# Machine-learning estimates for materials that may not exist

| crystal | space group | theory | d(log moment)/d(log volume) |
|---|---|---|---|
| AlCrV2O6 | R3 | ML-r2SCAN+U | 0.26 |
| Sr6Mn(CN2)2N3 | P2_12_12 | ML-r2SCAN meta-GGA | 0.21 |
| Ac2EuMoO6 | P2_1/c | ML-r2SCAN meta-GGA | 0.11 |
| LaZr6Ti2Ru5 | Imm2 | ML-r2SCAN meta-GGA | 3.78 |